Estimates, from a fitted model

# ML-estimated elastic modulus [GPa]; ML-estimated Debye temperature [K]; ML-estimated bulk modulus [GPa]
Ca3Se4 is 61 260 45.8
Fe0.05Cr0.95 is 282 610 170
Zr5Al2.48Ge0.52 is 153 350 106
Ti0.6Cr2.4 is 241 540 194
TiC1.2O0.8 is 268 730 212
Co3FeAl2 is 229 500 182
Zr5.064Ru2.464Zn0.4578Al0.0142 is 123 280 139
Ti2Mn3Cu9As7 is 105 280 95
TiCo2SiGeO8 is 172 560 142
YAl2N2 is 244 610 148
Te5Ir (Cmmm) is 60 170 40.8
Ba0.42Ni4Sb10.5Sn1.5 is 110 250 81
Tb3NbO7 (Fm-3m) is 197 440 140
LuZnSi is 148 330 92
Cs2Ge2O5 (Ccc2, no. 37) is 44.0 230 34.4
HfN5NbTaTiZr is 418 560 282
Li5Si3 is 73 550 39.4
V0.4Ti0.6C is 475 880 254
Sc4SnSe7 is 78 270 57
Sm0.1Y0.9Sn5 is 60 200 56
LiLuS2 is 86 300 54
Ta0.22Ti0.5076V0.24Cr0.0324C is 476 760 269
Nb0.6885Ta0.0765B2 is 512 820 261
Ti6AlSiRu4 is 223 450 191
Mo0.33Ru0.67 is 346 440 290
Ta0.8Zr0.2O2 is 228 440 213
LiInWO is 147 300 128
CaMn4Ga8 is 133 350 84
Ba0.92Ni4Sb5.6Sn6.4 is 112 270 85
Pr2Sn0.15Ga4.85 is 117 300 72
Ta2MnV is 192 310 203
Ti3GeSi2 is 237 590 142